Estimated by a model fitted to DFT

Compound	Symmetry	System	Method	Remark	(+1/+2) thermodynamic transition level below the conduction band edge [eV]
HfSiO4	I41/amd	interstitial Be next to interstitial C	surrogate DFT-HSE06	shallow levels aren't counted	4.03